Estimated by a model fitted to DFT

{"compound": "GaP", "space_group": "F-43m", "system": "vanadium migration by the interstitial mechanism, zinc-blende, charge +1", "method": "ML-estimated DFT-r2SCAN", "migration barrier [eV]": 1}
{"compound": "Y2O3", "space_group": "Ia-3", "system": "diffusing B interstitials in the +3 charge state, bixbyite", "method": "estimated r2SCAN", "migration barrier [eV]": 2.04}
{"compound": "Al2O3", "space_group": "R-3c", "system": "Cl on interstitial sites carrying total charge +3, corundum", "method": "ML-estimated HSE06", "migration barrier [eV]": 2.84}
{"compound": "HfSiO4", "space_group": "I41/amd", "system": "interstitial C diffusion, zircon-type, charge 0", "method": "estimated HSE06", "migration barrier [eV]": 1.71}
{"compound": "SiC", "space_group": "P63mc", "system": "Hf migration by the vacancy mechanism, 4H, on Si's site, paired with a vacancy of Si, charge +1", "method": "ML-HSE06", "migration barrier [eV]": 5.06}
{"compound": "Au", "space_group": "Fm-3m", "system": "vacancy-mediated Sr_Au (V_Au partner), fcc", "method": "ML-estimated r2SCAN", "rate-limiting migration barrier [eV]": 1.72}
{"compound": "rock-salt MgO", "system": "interstitial Cl atoms in the +1 charge state", "method": "estimated r2SCAN", "hopping barrier for long-range diffusion [eV]": 1.97}
{"compound": "zinc-blende ZnSe", "system": "interstitial W atom with charge +1", "method": "surrogate HSE06", "migration energy [eV]": 1.04}
{"compound": "YF3", "system": "Cu atom at an interstitial site [+1], orthorhombic", "method": "ML-estimated r2SCAN", "migration barrier [eV]": 1.02}
{"compound": "GaAs", "space_group": "F-43m", "system": "migration of interstitial carbon, zinc-blende, charge -2", "method": "surrogate r2SCAN", "energy barrier for diffusion (excluding formation) [eV]": 1.04}
{"compound": "polar orthorhombic HfO2", "system": "Ba on the Hf site paired with a Hf vacancy, q = -6", "method": "surrogate r2SCAN", "migration energy [eV]": 3.04}
{"compound": "zircon, ZrSiO4", "system": "Te_O bound to a nearest-neighbour O vacancy carrying total charge +2", "method": "surrogate r2SCAN", "activation energy for migration [eV]": 3.32}
{"compound": "In2O3", "space_group": "Ia-3", "system": "interstitially diffusing Y in charge state +3, bixbyite", "method": "ML-estimated HSE06", "long-range migration barrier [eV]": 1.63}
{"compound": "Y3Al5O12", "system": "interstitial Fe atom with charge +2, garnet", "method": "estimated r2SCAN", "migration barrier [eV]": 0.73}
{"compound": "SiGe", "system": "0 state of Au_i, ordered zinc-blende", "method": "estimated r2SCAN", "rate-limiting migration barrier [eV]": 0.48}
{"compound": "Si", "system": "+3 state of interstitially diffusing Sb, diamond-cubic", "method": "estimated HSE06", "kinetic barrier to long-range diffusion [eV]": 1.6}